Predictions of a model fitted to DFT for materials that may not exist (not calculations).

Formula & Symmetry & System & Functional & Remark & Result \\
\hline
Co4Ga2MgTe2 & R-3m, No. 166 & - & ML-DFT-r2SCAN & - & G 31.4 GPa \\
Pt & Fm-3m, No. 225 & dilute Fe impurity & ML-DFT-r2SCAN & - & enthalpy of solution from the pure element -1.36 eV \\
AgCu4Ga2Zn3Al(100) slab & Imm2, No. 44 & - & ML-RPBE & - & RPBE-calculated nitrogen adsorption energy ΔE_N* 0.41 eV \\
amorphous Zr24.1B16.1O34.7N25.1 & - & - & ML-r2SCAN with HSE06's shift & a learned potential made the glass; this method failed a lab check & predicted optical gap E_opt from Tauc extrapolation 3.48 eV \\